formula; space group; case; functional; remark; result
Ta2C4Se3O9; Pm; -; ML-r2SCAN+rVV10; -; bulk elastic modulus 29.2 GPa
Y3ZnAl2; P4/mmm; (212) surface; ML-DFT (r2SCAN); -; E_vac − EF 3.41 eV
Cs3K3Na2Te3Se4; P-62m; point defect H_i; ML-DD-RSH-CAM; further charges may be stable; donor level (1+/0) above Ev 1.19 eV
Pd3C; Pnma; -; ML-DFT (r2SCAN); without LO-TO splitting; highest phonon wavenumber at q = 0 (without LO–TO splitting) 586 1/cm
BaGe(CO3)F2; P6_3/m; -; ML-hybrid DFT (HSE06); -; E_form -2.33 eV/atom
MnRu15Sn4; P4/mmm; -; ML-DFT (r2SCAN); -; E_form 0.05 eV/atom
CaSc2O4 (001) covered by NaCl (100); -; -; ML-r2SCAN+rVV10 with HSE06 band edges; -; valence-band offset (NaCl minus CaSc2O4) -1.32 eV
TlNbCl3 (0001); R-3; -; an ML model of the study of adsorption in HSE06 (starting from r2SCAN+rVV10's structures); -; ΔE_ads(CO) at the HSE06 level -0.02 eV
amorphous Zr69H31 at 1.896 g/cm³; -; -; ML-DFT (r2SCAN); a learned potential made the glass; zero-frequency dielectric constant 16.1
I4/mmm Pr2O2Te(103) on Fd-3m Si(110); -; -; ML-r2SCAN+rVV10; this method failed a lab check; work of separation W_sep 1.25 J m⁻²
W/ZnO (10-10) interface; -; -; ML-r2SCAN with HSE06 band edges; this method failed a lab check; electron injection barrier -0.10 eV
Ba2Y2O5; C2/m; point defect Br_O; ML-r2SCAN with HSE06 band edges; further charges may be stable; donor level (1+/0) above Ev 4.26 eV
CdCaSe2; R3m; selenium diffusing interstitially, path: the easiest; ML-HSE06 on a learned potential's paths; -; migration energy ΔEm 0.40 eV
La5Co4; C2/m; -; ML-DFT (r2SCAN); -; bulk elastic modulus 36.9 GPa
Si0.88Sr0.12O1.88 glass; -; -; ML-DFT (r2SCAN); a learned potential made the glass; zero-frequency dielectric constant 5.09
amorphous Zr38Ta31Bi31 oxide; -; -; ML-r2SCAN+rVV10; a learned potential made the glass; E 88 GPa